Machine-learning estimates for possibly hypothetical materials (not calculations):

[ML-HSE06 with spin-orbit coupling where it matters, averaged at 300 K, over all directions] La2IrSe5 [Pnma]: mean hole mass in HSE06 = 0.86 mₑ
[ML-r2SCAN] Na5Ga(P2O7)2 [P-1]: hole mass = 14.5 m_e
[ML-r2SCAN+U] MnScTiO5 [Pnma]: hole mass = 4.4 m_e
[ML-r2SCAN+rVV10] Rb4AuBr3 [Cmmm]: hole mass = 4.4 m_e
[ML-r2SCAN] Y16Hf15MoO56 [R-3m]: hole mass = 12.2 m_e
[ML-r2SCAN] Rb2GaF5 [P4/mmm]: hole mass = 7.0 m_e
[ML-r2SCAN] K3LiU4O14 [P63mc]: hole mass = 3.7 m_e
[ML-r2SCAN+rVV10] C4H12O3Zr [P21/c]: hole mass = 6.7 m_e
[ML-r2SCAN+rVV10] C36H26Cl2S2O8 [P-1]: hole mass = 10.0 m_e
[ML-r2SCAN] TlSrF3 [Pm-3m]: hole mass = 2.02 m_e
[ML-r2SCAN] LiMg2RuH7 [P63/mmc]: hole mass = 7.5 m_e
[ML-r2SCAN+rVV10] C12H10Si2S2Sn [P-1]: hole mass = 4.6 m_e
[ML-r2SCAN] TlLi2PS4 [I-42m]: hole mass = 0.90 m_e
[ML-r2SCAN] Dy3SbO7 [Cmcm]: hole mass = 1.53 m_e
[ML-r2SCAN] La3GdV4O16 [P-3m1]: hole mass = 3.8 m_e
[ML-r2SCAN+rVV10] CdZn2S3 [Cc]: hole mass = 0.90 m_e
[ML-r2SCAN] Mg4MnO5 [I4/m]: hole mass = 5.8 m_e
[ML-r2SCAN] K3SrHo3Be2F18 [P21/m]: hole mass = 22.3 m_e
[ML-r2SCAN] CsY2TlO4 [P63/mmc]: hole mass = 1.33 m_e
[ML-r2SCAN] Rb2TiO3 [Cmcm]: hole mass = 2.99 m_e
[ML-r2SCAN] SrCaAgF5 [R-3m]: hole mass = 11.3 m_e
[ML-r2SCAN+U] RbNiBr3 [P63/mmc]: hole mass = 2.00 m_e
[ML-r2SCAN+rVV10] Sr6Gd3SiAgSb6S22 [P21]: hole mass = 2.42 m_e
[ML-r2SCAN+rVV10] Na2Ca3CeSe6 [C2/m]: hole mass = 1.91 m_e